To the reader: each result here is what a machine-learned model estimates the named functional would give, not a calculation or measurement. Some random noise has been added.

The dopant segregation energy (positive if the dopant prefers the semiconductor interior to every interface site) obtained with surrogate r2SCAN for Sb at a site normally held by Si at an interface site in the Cr/SiGe(110) stack (remark: an idealized interface) is -0.62 eV.
Modelling an interface between NiGe and Si(001) containing an interstitial Cl atom (remark: an idealized interface) with surrogate r2SCAN, one finds that the bulk-to-interface transfer energy (dopant energy at the best interface site minus that in the semiconductor) is about -2.0 eV.
Surrogate r2SCAN segregation energy (final minus initial energy as the dopant leaves the semiconductor interior for the best interface site) for Cl at an interstitial site at the junction of Ti5Ge3 and Ge(001) (remark: an idealized interface): about -1.8 eV.
Evaluating the segregation energy per atom (most stable interface position minus a position inside the semiconductor) for an interface between CoSi2 (fluorite type) and Ge(110) containing the Sb-on-Ge substitution (remark: an idealized interface) with surrogate r2SCAN gives -1.0 eV.
Within the surrogate r2SCAN approximation, the bulk-to-interface segregation energy for Ga on the Ge sublattice where VB meets Ge(001) (remark: an idealized interface) takes the value -0.6 eV.
The surrogate r2SCAN functional places the segregation energy per dopant atom for substitutional B at the interface of Si(110) with an overlayer of Pt3In (relaxed from COD 9009698) (remark: an idealized interface) at about -0.29 eV.
With exchange and correlation described by surrogate r2SCAN, the segregation energy (minimum dopant energy over interface sites minus its energy within the semiconductor) for amorphous Hf0.7Al0.3O1.59N0.18 on SiGe(001) with an interstitial Hf atom at the interface (remark: an idealized interface; a learned potential made the glass) is about -5.3 eV.
In the surrogate r2SCAN description of Fe at an interstitial site at the boundary between SiGe(001) and a film of ScGe (remark: an idealized interface), the segregation energy per dopant atom is -1.8 eV.
In the surrogate r2SCAN description of an extra Ta atom between lattice sites in the interfacial region of AuSn (relaxed from COD 1510301)/Si(001) (remark: an idealized interface), the dopant segregation energy (best interface site relative to the semiconductor interior, negative if the interface is preferred) is -1.4 eV.
The surrogate r2SCAN result for the dopant segregation energy (best interface site relative to the semiconductor interior, negative if the interface is preferred) of the Fe interstitial at the interface of amorphous Zr0.9Y0.1O1.95 on Si(001) (remark: an idealized interface; a learned potential made the glass) is 0.2 eV.
If you need the segregation energy (energy change on moving the dopant from inside the semiconductor to its most stable interface site) for the O interstitial at the Si(001) face beneath a layer of amorphous ErLaO3 (remark: an idealized interface; a learned potential made the glass), surrogate r2SCAN gives about -1.33 eV.
Here the segregation energy (final minus initial energy as the dopant leaves the semiconductor interior for the best interface site) for Se on a host lattice site where La meets SiGe(110) (remark: an idealized interface) is given by surrogate r2SCAN as -3.5 eV.
With the surrogate r2SCAN functional, the energy of segregation (dopant at the optimal interface site minus dopant in the semiconductor) for the NbIr/Si(110) interface with a single Ge atom replacing Si (remark: an idealized interface) works out to -0.3 eV.
Going by surrogate r2SCAN, the solute segregation energy (energy with the dopant at its preferred interface site less that with it in the semiconductor) for interstitial F at the junction of Pd (fcc) and Si(001) (remark: an idealized interface) should be -1.73 eV.
Estimated dopant segregation energy (positive if the dopant prefers the semiconductor interior to every interface site) for substitutional Ge on the Si site located at the Si(111)/YS boundary (remark: an idealized interface) (surrogate r2SCAN): -0.31 eV.
Result for Fe at an interstitial site at the Si(001) face beneath a layer of amorphous Si0.7Ge0.3O2 (remark: an idealized interface; a learned potential made the glass), surrogate r2SCAN level, dopant segregation energy: -0.3 eV.
Modelling substitutional N at the interface of ZrAg on Si(001) (remark: an idealized interface) with surrogate r2SCAN, one finds that the segregation energy is about -3.4 eV.
With exchange and correlation described by surrogate r2SCAN, the bulk-to-interface transfer energy (dopant energy at the best interface site minus that in the semiconductor) for a substitutional C atom where amorphous Ti0.8Si0.2O2 meets SiGe(001) (remark: an idealized interface; a learned potential made the glass) is about -1.40 eV.
